Estimates, from a fitted model

For each compound: ML-estimated lattice constant a [Å]; ML-estimated volume per atom [Å³]
Co3Mg2Sb3O14 (R-3m): 5.297, 10.6
MgFe2Si2C (P4/mmm): 3.790, 12.0
Gd4In12S (Im-3m): 9.06, 25
Ni5GaAs (P4/mmm): 3.595, 12.1
GeSb2O6 (P42/mnm): 5.146, 12.0
NiGa2Hf6 (P-62m): 7.77, 19.5
PbSAuF (P4/nmm): 4.382, 19.5
Sn3Sm4O12 (R-3): 10.34, 13.2
ZnCl2O6 (Pa-3): 7.21, 14.1
Ir5Mg (P6/mmm): 4.724, 15.0
Tl2KBr3 (R-3): 7.13, 35
CuCo2S3.9Se0.1 (Fd-3m): 9.70, 15.2
MgS2 (I4/mcm): 6.278, 18.7
Ag2CoGeS4 (I-42m): 5.591, 21
InAsO4 (P3121): 5.476, 13.6
CsMnF6 (R-3): 7.58, 16.9
Fe2Nd3LiO8 (F-43m): 5.928, 11.8
Sm0.03La0.97P3H6O12 (P-6): 9.70, 11.2
LaP12Rh4 (Im-3): 8.55, 15.7
ScNiSe (P213): 5.110, 16.5
Zr0.9Y0.1O1.91 (Fm-3m): 5.478, 11.6
Li3Pr2Cl (P63/mmc): 5.473, 26
FeSb2.99Te0.01 (Im-3): 9.16, 22
Al0.9Zn0.1Os4Pt12 (Im-3): 6.019, 14.7
TaLiBi (P63mc): 4.489, 19.9
AlGa2Hf (I4mm): 3.873, 17.0
La3Tl4F (I4/mcm): 7.26, 27
CsN6H6 (Fm-3): 9.55, 11.7
ErCuSb2 (P4/nmm): 4.224, 22
GaNi0.8Cu0.2 (Pm-3m): 3.101, 12.4
Pd5CdO (P4/mmm): 3.839, 14.5
Li6FeBi2 (P-62m): 7.31, 18.5